Machine-learning estimates (not first-principles results):

- MgZn4S5 in P3m1, Rh on Mg's site, in the growth that favours it most: ML-r2SCAN with HSE06 band edges (remark: further charges may be stable) formation energy with Fermi level in mid gap 1.17 eV